Co₂Al₉(001)/hexagonal Si₃N₄(101̄0) was studied in ML-r2SCAN+rVV10 (remark: this method failed a lab check), where its work of separation equals 2.86 J/m².
Within ML-r2SCAN meta-GGA, ZnO(0001) contacted by ZrN is found to have an interface energy of -2.34 J/m².
Within ML-r2SCAN meta-GGA, the lutetium sulfide Lu₅S₂ (#15) is found to have a resistivity at 300 K of 179 μΩ cm.
KLaO₂(101̄4)/MgGeAs₂(101) was studied in ML-r2SCAN+rVV10 (remark: this method failed a lab check), where its work of separation equals 0.78 J/m².
Within ML-r2SCAN+rVV10, amorphous Fe51Ti49 oxynitride with 15% N (remark: a learned potential made the glass) is found to have a density of 4.61 g/cm³.
Within ML-HSE06+SOC, the AlAs₀.₅₆₂₅P₀.₄₃₇₅/Si₀.₆₂₅Ge₀.₃₇₅ heterojunction on GaP(110) (remark: this method failed a lab check) is found to have a hole barrier from the first layer into the second of -0.84 eV.
A neutral Nb vacancy in Ba4La2NbSbO12 (C2/m) (Nb-rich) was studied in ML-r2SCAN meta-GGA, where its formation energy equals 15.96 eV.
the VN(100)/RuAs₂(101) interface was studied in ML-r2SCAN+rVV10 with HSE06 band edges (remark: this method failed a lab check), where its electron barrier equals 0.52 eV.
Within ML-HSE06 hybrid DFT, the barium hafnium selenide BaHfSe₃ (#148) is found to have an electronic permittivity of 6.47.
Within ML-r2SCAN meta-GGA, Ag₆GdO₈Cl (#225) is found to have a formation energy of -0.83 eV per atom.
Within ML-r2SCAN meta-GGA, the zinc selenide Zn₅Se₂ (#123) is found to have an estimated band gap of 0.00 eV.
Within ML-r2SCAN, quasi-harmonic to first order, Sr₂LaSbO₆ (#14) is found to have a mean linear thermal expansion at 300 K by r2SCAN of 7.9 10⁻⁶/K.
Within ML-r2SCAN with HSE06 band edges, S vacancy in Na2K3S3 (C2/m) (in the growth that favours it most) (remark: further charges may be stable) is found to have a formation energy with Fermi level in mid gap of 0.32 eV.
Within ML-r2SCAN meta-GGA, Sc₂CoCuAl₄ intermetallic (#38) is found to have a formation energy of -0.51 eV per atom.
Within ML-r2SCAN meta-GGA, Ca₃BAs₃ (#136) (remark: without LO-TO splitting) is found to have a highest zone-center phonon frequency of 833 cm⁻¹.
Within ML-r2SCAN+rVV10 with HSE06 band edges, Ag₂ZnSnS₄(001) on an AlN(101̄0) substrate is found to have a valence offset (film less substrate) of 1.00 eV.
Within ML-HSE06+SOC, the GaAs/Hg₀.₄₃₇₅Cd₀.₅₆₂₅Se heterojunction on InAs(001) (remark: this method failed a lab check) is found to have an electron barrier from the first layer into the second of -0.42 eV.
Within ML-r2SCAN+U, Rb2Ni4Sb2RuO14 (P21) is found to have a hole mass of 7.3 m_e.
4H-SiC(0001) contacted by MoPt₂Si₃ was studied in ML-r2SCAN with HSE06 band edges (remark: this method failed a lab check), where its electron barrier equals 1.67 eV.
the rubidium gold fluoride Rb₂AuF₆ (#12) was studied in ML-HSE06 hybrid DFT, where its estimated band gap equals 2.57 eV.
A neutral missing Te atom (VTe) in gallium tin telluride Ga₂SnTe₂ (#156) (in the tellurium-rich limit) was studied in ML-r2SCAN+D4, where its formation energy equals 2.42 eV.
the nickel aluminum boride NiAlB₄ (#191) was studied in ML-r2SCAN meta-GGA, where its bulk modulus equals 216 GPa.
Within ML-r2SCAN meta-GGA, Ta3Tc on amorphous HfO2 (remark: a learned potential made the glass; this method failed a lab check) is found to have an effective work function of 3.78 eV.
Within ML-r2SCAN meta-GGA, the (110) surface of Ga5Ge (Cmmm) is found to have a work function of 4.28 eV.
Bi31MnO32Se16 (P4mm) was studied in ML-HSE06 hybrid DFT, where its estimated band gap equals 1.09 eV.
ZnTe(100)/AgGaS₂(101) was studied in ML-r2SCAN+rVV10 (remark: this method failed a lab check), where its work of separation equals 0.65 J/m².
A N antisite on the In site (NIn) in indium aluminum nitride InAl₂N₃ (#9) was studied in ML-DD-RSH-CAM (remark: further charges may be stable), where its transition level above valence band (+1/0) equals 2.14 eV.
Within ML-r2SCAN+rVV10, the Cd₂Sn₃Se₇S (100) surface (#198) is found to have an ionization potential of 5.91 eV.
The (101̄2) surface plane of silver aluminum oxide AgAl₁₁O₁₇ (#194) was studied in ML-r2SCAN meta-GGA, where its surface energy equals 1.97 J/m².
the SiNiZn₂ (102) surface (#59) was studied in ML-r2SCAN meta-GGA, where its work function equals 4.51 eV.
Within ML-HSE06 hybrid DFT, Ba2AlNbO6 (Cm) is found to have an electronic permittivity of 4.21.
O-site Cl (ClO) in lanthanum gallium tungsten oxide LaGaWO₆ (#13) was studied in ML-HSE06 hybrid DFT (remark: further charges may be stable), where its transition level above valence band (+1/0) equals 3.74 eV.